Approximate values: calculated results with some random noise added.

If approximate r²SCAN+rVV10 with HSE06 band edges is used for the 2D heterostructure In2Se3-tet/PtSeTe (remark: this method failed a lab check: barrier for holes), the resulting valence band offset of PtSeTe with respect to In2Se3-tet is 0.43 eV.
The approximate r2SCAN meta-GGA number for the binding energy Eb (positive = bound) for Ti_Si[0] + N_i[0] → (Ti_Si–N_i)[0] of a nitrogen–titanium defect pair (N_i–Ti_Si) in 4H-SiC (remark: Ti_Si–N_i can rearrange into a lower defect; N_i can rearrange into a lower defect) is about 1.30 eV.
Density functional theory with approximate HSE06 hybrid DFT puts the binding energy Eb (positive = bound) for Fermi level in the middle of the gap for Mg on Ga's site next to Mg on Ga's site in zinc-blende GaP (F-43m) at 0.12 eV.
Density functional theory with approximate r2SCAN meta-GGA puts the substitutional impurity energy on the gallium site in the second atomic plane of In0.5Ga0.5P, referenced to the principal interface site for Sc replacing Al, Ga or In at the interface of In0.5Al0.5P grown on (001) In0.5Ga0.5P (1.55×10¹⁴ atoms/cm²) at -0.02 eV.
In approximate r2SCAN meta-GGA, the energy change on moving the impurity from the main interface site to a lattice site in the fifth silicon atomic layer associated with C in place of Ge or Si at the interface of Si0.75Ge0.25 on Si(110) (1.19×10¹⁴ per cm²) (remark: the alloy is an ordered stand-in) is about 0.09 eV.
We report the approximate HSE06 hybrid DFT binding energy Eb (positive = bound) for neutral defects for a magnesium–aluminum defect pair (Mg_In–Al_In) in bixbyite In2O3 (Ia-3) as 0.44 eV.
In the approximate HSE06 hybrid DFT description of Al on Hf's site next to Ga on Hf's site in HfZrO4 (Pc, an ordered alloy) (remark: the host may rearrange around Al_Hf–Ga_Hf(0)), the binding energy Eb (positive = bound) for neutral defects is 1.66 eV.
In this work, the binding energy Eb (positive = bound) for neutral defects for a magnesium–hafnium defect pair (Mg_Al–Hf_Al) in w-AlN at the approximate HSE06 hybrid DFT level is about 4.75 eV.
